Neural-network predictions for materials that may not exist:

1. Mg4P6N12S (I-43m), (100) surface: ML-DFT-r2SCAN scalar surface stress ½ Tr f (positive if tensile) 2.61 N/m
2. (001)-oriented Na2SiGeO5 surface (No. 129): ML-DFT-r2SCAN scalar surface stress ½ Tr f (positive if tensile) -0.46 N/m
3. MgTi2O5 (Cmcm), (100) surface: ML-DFT-r2SCAN scalar surface stress ½ Tr f (positive if tensile) 2.18 N/m
4. (100)-oriented Ti3Se surface (No. 86): ML-DFT-r2SCAN scalar surface stress ½ Tr f (positive if tensile) 0.76 N/m